Approximate values from a learned model for known or invented materials (not calculations).

When a (10-12)-oriented Pb<sub>2</sub>Bi<sub>2</sub>S<sub>5</sub> surface (space group P-3m1) (from the bulk band edges) is calculated with ML-r2SCAN+rVV10, the ionization potential is 5.1 eV.

We ran ML-HSE06 hybrid DFT on a (010)-oriented BaCaZnSbAs surface (space group Cmc2<sub>1</sub>) (from the bulk band edges) and found that its ionization potential is 2.3 eV.

When a (10-1)-oriented Hf<sub>2</sub>TaO<sub>5</sub>N surface (space group P2<sub>1</sub>/c) (from the bulk band edges) is calculated with ML-HSE06 hybrid DFT, the ionization potential is 6.9 eV.

We ran ML-r2SCAN+rVV10 on a (110)-oriented gallium sesquisulfide surface (space group I4<sub>1</sub>md) (from the bulk band edges) and found that its ionization potential is 6.3 eV.

When a (001)-oriented SrGa<sub>4</sub>Sb<sub>2</sub>O<sub>12</sub> surface (space group I4/m) (from the bulk band edges) is calculated with ML-r2SCAN meta-GGA, the ionization potential is 6.6 eV.

We ran ML-r2SCAN+rVV10 on a (001)-oriented Ba<sub>5</sub>VN<sub>5</sub> surface (space group C2/m) (from the bulk band edges) and found that its ionization potential is 2.1 eV.

When a (110)-oriented Y<sub>2</sub>Te<sub>2</sub>O<sub>7</sub> surface (space group C2/m) (from the bulk band edges) is calculated with ML-HSE06 hybrid DFT, the ionization potential is 6.6 eV.

We ran ML-r2SCAN meta-GGA on the (103) surface of C24H35I2NO5 (space group P1) (from the bulk band edges) and found that its ionization potential is 5.5 eV.

When the (111) surface of BaYScTe4 (space group P2/m) (from the bulk band edges) is calculated with ML-r2SCAN+rVV10, the ionization potential is 4.7 eV.

We ran ML-r2SCAN+rVV10 on a (110)-oriented Sr<sub>3</sub>Ga<sub>2</sub>N<sub>4</sub> surface (space group C2/c) (from the bulk band edges) and found that its ionization potential is 2.6 eV.

When a (100)-oriented In<sub>2</sub>AlAs<sub>3</sub> surface (space group I-4m2) (from the bulk band edges) is calculated with ML-r2SCAN+rVV10, the ionization potential is 5.2 eV.

When the (010) surface of KCuPO4 (space group Cmcm) (from the bulk band edges) is calculated with ML-r2SCAN meta-GGA, the ionization potential is 4.9 eV.

We ran ML-HSE06 hybrid DFT on a (100)-oriented Ba<sub>5</sub>CaO<sub>6</sub> surface (space group P4/mmm) (from the bulk band edges) and found that its ionization potential is 3.7 eV.

When a (0001)-oriented Sr<sub>2</sub>NiIrF<sub>12</sub> surface (space group R-3) (from the bulk band edges) is calculated with ML-HSE06 hybrid DFT, the ionization potential is 9.9 eV.

We ran ML-HSE06 hybrid DFT on a (012)-oriented InGaO<sub>3</sub> surface (space group P1) (from the bulk band edges) and found that its ionization potential is 8.3 eV.

When the (101) surface of CsCdRhF6 (space group Imma) (from the bulk band edges) is calculated with ML-r2SCAN meta-GGA, the ionization potential is 5.2 eV.